Neural-network predictions for real and hypothetical materials

## ScAl2Si2O8 (P-3, No. 147)
ML-r2SCAN+U results
magnetic moment: 0.001 μB/atom

## YTaO4 (C2/c)
ML-r2SCAN results
hole polaron binding: 293 meV

## ordered Ba0.5Sr0.5U3CrO7 (P21, No. 4), 300 K
ML-r2SCAN+U results
frequency below which heat is carried (90%): 178 cm-1

## HfY4Si3Se4O10 (P-1, No. 2)
ML-r2SCAN results
gap slope with pressure: 3 meV/GPa